Estimates for ideal, clean interfaces

compound & theory & remark & result \\
\hline
TiB(101)/Nb(110) interface & surrogate r²SCAN+rVV10 & this method has passed no lab check, and failed one on pairs that react & ideal work of separation (W_sep) 5.25 J/m2 \\
YbIn(100)/SrHg(100) & surrogate r²SCAN+rVV10 & - & separation work 1.73 J/m2 \\
BaO-terminated BaSnO3(001)/Nb(110) interface & surrogate r²SCAN+rVV10 & this method failed a lab check: a work of adhesion's change between two substrates & ideal work of separation (W_sep) 1.15 J/m2 \\
Ru5Si3(010)/Li2Te(111) & surrogate r²SCAN+rVV10 & this method failed a lab check: work of separation & separation work 1.27 J/m2 \\
TaS2(0001)/PbS(111) & surrogate r²SCAN+rVV10 & this method failed a lab check: work of separation & separation work 0.43 J/m2 \\
Ti2C(110)/Cd(10-10) & surrogate r²SCAN+rVV10 & - & separation work 3.35 J/m2 \\
I41/amd WB(001) on P6/mmm TaB2(10-11) & surrogate r²SCAN+rVV10 & - & separation work 3.8 J/m2 \\
P63/mmc Mg(0001) on I4/mmm WSi2(001) & surrogate r²SCAN+rVV10 & - & separation work 2.14 J/m2 \\
Hf3Al3C5(0001)/NaErS2(10-14) & surrogate r²SCAN+rVV10 & this method failed a lab check: work of separation & separation work 1.38 J/m2 \\
ZrNi3(0001)/Pt5Se4(001) & surrogate r²SCAN+rVV10 & - & separation work 2.57 J/m2 \\
Si(111)/RbHoO2(10-11) & surrogate r²SCAN+rVV10 & - & separation work 1.27 J/m2 \\
LiCoO2(10-14)/Ga2Se3(010) & surrogate r²SCAN+rVV10 & - & separation work 0.54 J/m2 \\